Within ML-DFT (r2SCAN), the (110) facet of Hf3As (hafnium arsenide) (I-4) is found to have an E_vac − EF of 3.4 eV. An As substitutional on O in lithiowodginite (Ta3LiO8) (growth conditions most conducive to defect formation) was studied in ML-r2SCAN with HSE06 band edges (remark: further charges may be stable), where its midgap formation energy equals 1.5 eV. Within ML-DFT (r2SCAN), the Y7Sc4VGe6Au (321) surface (Im-3m) is found to have a specific surface energy of 1.3 J m⁻². K3LuAs2O8 (P-3m1) was studied in ML-r2SCAN+rVV10, where its hole mass equals 5 m0. 1L-Bi2Te3 on an Ag(110) electrode was studied in ML-r2SCAN+rVV10, where its unrelaxed interfacial cleavage energy equals 0.8 J m⁻². Within ML-r2SCAN+rVV10, CuAl(10-1) [C2/m] covered by Co2Al9(101) [P21/c] (remark: this method failed a lab check) is found to have a work of separation of 2.9 J m⁻². a CrB/In2AsP(001) Schottky junction was studied in ML-DFT (r2SCAN), where its energy per unit interface area equals 1.8 J m⁻². Within ML-r2SCAN+rVV10 with HSE06 band edges, HfRu(110) [Pm-3m]/CaMg2Bi2(10-11) [P-3m1] (remark: this method failed a lab check) is found to have an electron injection barrier of 0.4 eV. Within ML-DFT (r2SCAN), the (102) facet of HgBeSe2 (mercury beryllium selenide) (I-42d) is found to have an IP of 5.9 eV. Within ML-GW (G₀W₀@r2SCAN), GaAlCO (Pn-3) is found to have a predicted energy band gap of 3.0 eV. Within ML-r2SCAN+rVV10, the (201) facet of NdSe2 (neodymium selenide) (P4/nmm) is found to have a specific surface energy of 0.7 J m⁻². Within ML-r2SCAN+rVV10, RbNaO (rubidium sodium oxide) (Pnma) is found to have a hole mass of 6 m0. Within ML-DFT (r2SCAN), a-SiO2 with a NiW metal gate (remark: a learned potential made the glass) is found to have a work of separation with slabs frozen at the interface geometry of 1.0 J m⁻². Cr37Te36 (P3) was studied in ML-DFT-PBEsol, where its ΔEf equals 0.0 eV/atom. Within ML-DFT (r2SCAN), dilute-limit Ba incorporation in Nb is found to have an enthalpy of dissolution of the solute from its elemental form of 4.0 eV. the Al(Re) alloy at 850 K was studied in ML-DFT (r2SCAN), where its grain boundary segregation free energy equals -0.3 eV. Within ML-RPBE, the (001) facet of InAg intermetallic (P4/mmm) is found to have an energy of adsorption of COOH (GGA-RPBE) of 0.2 eV. amorphous SiO2/HfO2 with an oxide layer of 50% Na and 50% Mo was studied in ML-DFT (r2SCAN) (remark: a learned potential made the glass; this method failed a lab check; the HfO2 is largely crystalline), where its change in threshold voltage equals -1.11 V. Within ML-DFT (r2SCAN), the (0001) facet of NpF3 (neptunium fluoride) (P63/mmc) (from the bulk band edges) is found to have an IP of 5.1 eV. LaMg(100) [Pm-3m]/PbCl2(100) [Pnma], fit 3 was studied in ML-r2SCAN+rVV10 with HSE06 band edges (remark: this method failed a lab check), where its electron injection barrier equals 1.0 eV. Within ML-DFT (r2SCAN), the Al(La) alloy at 750 K is found to have a grain boundary segregation free energy of -1.8 eV. Within ML-r2SCAN+U, TiK2GeSi2O9 (P21/m) is found to have a modulus of rigidity of 43 GPa. Within ML-hybrid DFT (HSE06), NaYZn2O4 (P-3m1) is found to have a predicted energy band gap of 3.7 eV. YSbO4 (I41/amd) was studied in ML-DFT (r2SCAN) (remark: without LO-TO splitting), where its ω_max(Γ) equals 815 cm-1.